Machine-learning estimates (not calculations)

ML-r2SCAN+rVV10 with HSE06 band edges run on ZrO2(110) [Pca2_1]/SrV2O6(101) [Pnma] finished: barrier height for holes going from ZrO2 to SrV2O6 = 0.71 eV
ML-r2SCAN+rVV10 with HSE06 band edges run on RuIn3(101) [P4_2/mnm]/CuInSe2(110) [I-42d] finished: barrier height for holes going from RuIn3 to CuInSe2 = 0.50 eV
ML-r2SCAN+rVV10 with HSE06 band edges run on Rb2P3(011) [Fmmm]/MgSe(100) [Fm-3m] finished: barrier height for holes going from Rb2P3 to MgSe = 1.46 eV
ML-r2SCAN+rVV10 with HSE06 band edges run on Si3Ge(112) [P-4m2] [diamond structure (110)]/Sr3V2O8(01-15) [R-3m] finished: barrier height for holes going from Si3Ge to Sr3V2O8 = 4.24 eV
ML-r2SCAN+rVV10 with HSE06 band edges run on Ta2O5(100) [C2/c]/RuTe2(100) [Pa-3] finished: barrier height for holes going from Ta2O5 to RuTe2 = -2.73 eV
ML-r2SCAN+rVV10 with HSE06 band edges run on Li2AgSb(110) [F-43m]/InBr(110) [Cmcm] finished: barrier height for holes going from Li2AgSb to InBr = 1.42 eV
ML-r2SCAN+rVV10 with HSE06 band edges run on Pa-3 MgSe2(100) on I-42m Cu2CdGeSe4(001) finished: barrier height for holes going from MgSe2 to Cu2CdGeSe4 = -0.86 eV
ML-r2SCAN+rVV10 with HSE06 band edges run on SrGd2O4(001) [Pnma]/RbAu(110) [Pm-3m] (remark: 4f levels left out) finished: barrier height for holes going from SrGd2O4 to RbAu = -2.42 eV
ML-r2SCAN+rVV10 with HSE06 band edges run on In4Sn3O12(001) [P-1]/BiOF(001) [P4/nmm] finished: barrier height for holes going from In4Sn3O12 to BiOF = -0.29 eV
ML-r2SCAN+rVV10 with HSE06 band edges run on Fm-3m PbS(100) on P63/mmc WS2(0001) finished: barrier height for holes going from PbS to WS2 = 0.90 eV
ML-r2SCAN+rVV10 with HSE06 band edges run on ZrS2(0001) [P-3m1]/InN(0001)A [P6_3mc] finished: barrier height for holes going from ZrS2 to InN = 0.64 eV
ML-r2SCAN+rVV10 with HSE06 band edges run on CaS(100) [Fm-3m]/SnO2(100) [P4_2/mnm] finished: barrier height for holes going from CaS to SnO2 = 2.56 eV
ML-r2SCAN+rVV10 with HSE06 band edges run on Fm-3m SnF3(100) on P-4m2 CdZnTe2(100) [zincblende (110)], fit 2 finished: barrier height for holes going from SnF3 to CdZnTe2 = -2.61 eV
ML-r2SCAN+rVV10 with HSE06 band edges run on CuAlO2(11-20) [P6_3/mmc]/RbErS2(10-14) [R-3m] (remark: 4f levels left out) finished: barrier height for holes going from CuAlO2 to RbErS2 = 0.03 eV
ML-r2SCAN+rVV10 with HSE06 band edges run on Cu2CdSiSe4(010) [Pmn2_1]/SrMg2As2(10-11) [P-3m1] finished: barrier height for holes going from Cu2CdSiSe4 to SrMg2As2 = -0.93 eV
ML-r2SCAN+rVV10 with HSE06 band edges run on Nb2O5(100) [C2/c]/SrBi2Ta2O9(110) [Cmc2_1], fit 3 finished: barrier height for holes going from Nb2O5 to SrBi2Ta2O9 = -0.52 eV